Machine-learning estimates, not calculations

## monoclinic HfO2, N atom occupying an O site beside Lu substituting for Hf
estimated HSE06 results
binding energy in the neutral charge state: 1.63 eV